Rough figures, taken from calculations and perturbed at random.

Approximate r2SCAN | an O–Y defect pair (O<sub>i</sub>–Y<sub>Al</sub>) in α-Al<sub>2</sub>O<sub>3</sub> (remark: Y_Al–O_i(-2) is lower with its parts further apart) | binding energy (positive if they attract) (Y_Al(0) + O_i(-2) → Y_Al–O_i(-2)) | 0.87 eV
Method: approximate r2SCAN; property: top of the highest hop in which the guest moves; structure: vacancy-mediated F diffusion on the O sublattice in cubic Y<sub>2</sub>O<sub>3</sub> (yttrium oxide) (Ia-3, bixbyite, +3 charge state) (remark: The guest and the vacancy have formal charges of one sign, so they may repel, and be kept together only by the definition); value: 0.66 eV.
The approximate r2SCAN functional places the segregation energy (from the interior of Si0.75Ge0.25) for H in an interfacial interstitial site of the Si<sub>0.75</sub>Ge<sub>0.25</sub>/Si(001) heterostructure (2D concentration of 0.84×10¹⁴ atoms per cm²) (remark: the alloy is an ordered stand-in) at -0.03 eV.
Using approximate HSE06, we find that the metastable transition level above valence band (-1/-2) for C on O's site next to N on O's site in monoclinic HfO2 (P21/c) (remark: a level of C_O–N_O may be missing) is 4.0 eV.
The approximate PBE0 prediction for the binding energy (positive if they attract) (Hf_Zr(0) + O_i(+2) → Hf_Zr–O_i(+2)) of Hf on Zr's site next to interstitial O in monoclinic ZrO2 (P21/c) is -0.1 eV.
Approximate PBE0 | a N–Ca defect pair (N<sub>O</sub>–Ca<sub>Zr</sub>) in monoclinic ZrO<sub>2</sub> (P2<sub>1</sub>/c) (remark: Ca_Zr–N_O(-1) has rearranged away from the named sites; the host may rearrange around Ca_Zr–N_O(-1)) | transition level above valence band (-1/-3) | about 2.8 eV
Here the conduction offset (film less substrate) for the RuSi(110)/trigonal Si<sub>3</sub>N<sub>4</sub>(10-10) interface is given by approximate r2SCAN+rVV10 with HSE06 band edges as about -3.11 eV.
The approximate HSE06 + SOC electron barrier from the first layer into the second for a Ga<sub>0.375</sub>In<sub>0.625</sub>As/Al<sub>0.5625</sub>Ga<sub>0.4375</sub>As<sub>0.5625</sub>Sb<sub>0.4375</sub> heterostructure grown on InP(001) is 1.0 eV.
For a system consisting of a bilayer with W<sub>0.25</sub>Mo<sub>0.75</sub>Se<sub>2</sub> on top of PtSeS (remark: this method failed a lab check: barrier for holes), the approximate r2SCAN+rVV10 with HSE06 band edges hole barrier from the lower sheet into the upper is -1.12 eV.
For the AlSb(110)/PbS(100) interface, we find the approximate r2SCAN+rVV10 with HSE06 band edges valence offset (film less substrate) to be about 0.53 eV.
